Every entry in this file is a machine-learned estimate of what the listed functional would return, not a calculated or measured result. Some random noise has been added.

Checked the ML-r²SCAN+rVV10 work of separation (relaxed separated slabs minus the joined interface, per unit area, with the impurity on its preferred side) for tetragonal zirconia-structured HfO₂(101) coated with Rh(001), with oxygen at an areal density of 8.9 nm^-2 at the boundary (remark: this method failed a lab check: a work of adhesion's change between two substrates) and got about 1.0 J/m².
Applied to Nb on a lattice site next to a Cr interstitial in cubic diamond (C), ML-HSE gives the binding energy (positive if they attract) (between neutral defects) as 2.6 eV.
In the case of the complex formed by hydrogen incorporated on the oxygen sublattice and a silver interstitial defect in quartz (silicon(IV) oxide) (P3221, trigonal), the binding energy (neutral pair from neutral constituents, positive if bound) from ML-HSE is 2.6 eV.
Applied to an interstitial silver atom placed at the BaGe-on-Si(001) interface (remark: an idealized interface), ML-r²SCAN gives the segregation energy per dopant atom as about -2.4 eV.
Result for the defect in diamond-cubic germanium made by adding interstitial aluminum to a monovacancy with one Sn substituted in its first shell, ML-HSE level, incremental binding energy (separate cluster and interstitial minus the combined complex, all neutral): about 4.9 eV.
Based on ML-r²SCAN+rVV10, the relaxed separation work (lower of the values for leaving the impurity on the film or on the substrate) for Pd(001) on TiN(001) with 9.8e14 atoms/cm² of titanium between them (remark: this method has passed no lab check, and failed one on pairs that react) is estimated at 3.9 J/m².
Note that the ML-HSE binding energy (positive if they attract) (between neutral defects) for Ag on B's site next to interstitial Co in BN (F-43m) is about 4.9 eV.
Evaluating the binding energy (isolated defects minus complex) for neutral pair from neutral constituents for the Bi-Hf pair (Bi(Si)–Hf(i)) in zincblende SiGe (ordered mixed crystal) with ML-HSE gives 0.4 eV.
Modelling Ti(0001) bonded to NbO(110) with 8.0 atoms of oxygen per square nanometre in between (remark: not checked against measurements) with ML-r²SCAN, one finds that the work of adhesion (energy per area to part the interface into relaxed surfaces, leaving the impurity where the energy is lower) is about 2.90 J/m².
Method: ML-HSE; property: binding energy Eb (energy released on pairing) for neutral pair from neutral constituents; structure: a Zr-for-Hf substitution adjacent to a H interstitial in ferroelectric orthorhombic HfO2; value: 1.5 eV.
As for the Mn_Ti-Hf_Ti associate in anatase TiO₂ (No. 141), the binding energy (positive if they attract) (between neutral defects) with ML-HSE comes out at 0.6 eV.
ML-HSE predicts the complex binding energy for neutral pair from neutral constituents (isolated defects minus complex) for an Al interstitial defect adjacent to vanadium substituting for Ge in zincblende Si0.5Ge0.5 (ordered alloy) to be about 1.7 eV.
For reference, the ML-HSE binding energy of the complex for neutral pair from neutral constituents (> 0 is attractive) for a nearest-neighbor As_{Se}–La_{Zn} pair in zincblende ZnSe (F-43m) is 2.05 eV.
ML-r²SCAN predicts the energy of segregation (dopant at the optimal interface site minus dopant in the semiconductor) for interstitial cobalt in the interfacial region of Al₀.₅Ca₀.₅O₀.₉₁N₀.₂₃/Si₃Ge(001) (remark: an idealized interface; a learned potential made the glass) to be -0.9 eV.
With exchange and correlation described by ML-r²SCAN+rVV10, the relaxed interfacial work of separation for In(101) on VN(001) with zirconium at a coverage of 0.93 ML trapped beneath the film (remark: this method has passed no lab check, and failed one on pairs that react) is 2.9 J/m².
The ML-r²SCAN value of the interface segregation energy (referenced to the dopant inside the semiconductor, negative if the best interface site attracts it) for an interface between Rh (fcc) and Ge(001) containing substitutional bismuth on the Ge site (remark: an idealized interface) is about -1.08 eV.
The ML-r²SCAN+rVV10 result for the relaxed film-substrate work of separation of Pd₂Si(11-21) coated with Cr(110), with 0.19 ML of chromium at the boundary (remark: this method has passed no lab check, and failed one on pairs that react) is 3.4 J/m².
Going by ML-r²SCAN, the relaxed separation energy per unit area for the Au(001)-on-C-terminated WC(0001) interface carrying chlorine at an areal density of 6.8 nm^-2 (remark: not checked against measurements) should be 0.5 J/m².
